Machine-learning estimates, not calculations

## Ir (100)/Rb2O (100)
ML-estimated r2SCAN+rVV10 results
remark: this method failed a lab check: work of separation
work of separation: 0.71 J/m²

## Sn (110)/Cu3Ge (100)
ML-estimated r2SCAN+rVV10 results
work of separation: 1.67 J/m²

## HfH2 (112)/SiC (110) [F-43m]
ML-estimated r2SCAN+rVV10 results
remark: this method failed a lab check: work of separation
work of separation: 2.54 J/m²

## P63/mcm Y5Si3(10-10) on I4/mcm CuAl2(110)
ML-estimated r2SCAN+rVV10 results
work of separation: 2.5 J/m²

## Ga2AsP (100) [zincblende (110)]/BP (110)
ML-estimated r2SCAN+rVV10 results
work of separation: 1.48 J/m²

## Fm-3m Al(100) on P4/mmm CoPt(001)
ML-estimated r2SCAN+rVV10 results
work of separation: 5.04 J/m²

## Fd-3m La2Sn2O7(100) on P4/nmm BaHI(001)
ML-estimated r2SCAN+rVV10 results
work of separation: 0.4 J/m²

## Fd-3m LiGa(110) on Cmcm HfSi2(010)
ML-estimated r2SCAN+rVV10 results
work of separation: 2.31 J/m²

## VB (010)/Pd3Sn (100)
ML-estimated r2SCAN+rVV10 results
work of separation: 4.34 J/m²

## Ba3SiO5 (001)/SiO2 (001) [I-42d]
ML-estimated r2SCAN+rVV10 results
work of separation: 2.76 J/m²

## MoSi2 (110)/Y2BiO2 (101)
ML-estimated r2SCAN+rVV10 results
work of separation: 1.33 J/m²

## Ta3S2 (010)/ZrTe (10-10)
ML-estimated r2SCAN+rVV10 results
work of separation: 0.27 J/m²